Estimates, from a fitted model

# ML-estimated formation enthalpy [eV per atom]
MnTe7Bi4 = -0.23
Sr9Bi2O12 = -2.63
Ba12V2Pt3O23 = -2.57
OsCd2 = 0.22
Sr3P2 = -1.20
CaLaGaB2O7 = -3.07
Na3ScO3 = -2.45
MnH2NCl2 = -0.89
Ti4Sn [P63/mmc] = -0.30
TaIn3O7 = -2.29
Sb2O2Te = -0.97
MgCo3 = -0.04
SrMg(CO3)2 = -2.43
Ga21Pt8 = -0.50
O3C = -0.30
Tl3HgCl5 = -0.97
EuInO3 [C2] = -2.71
TlIO2F2 = -1.11
Sr5TaN5 = -1.08
MnH8O8 = -0.91
Ba0.57Sr0.43SnF4 = -3.24
CuRh0.92Mn0.08O2 = -0.88
NbSbS = -0.74
Nd2Ge2Se7 = -1.19
Bi3Re2I6 = -0.20
Y2Se3 [Pnma] = -2.13
Au3Si = -0.03
Hf6Pt2.77Sb4.23 = -0.93
Li3Fe2PF14 = -2.86
AlBLa = -0.46
Ca3Er4O9 = -3.66
Rb2PtCl4 = -1.58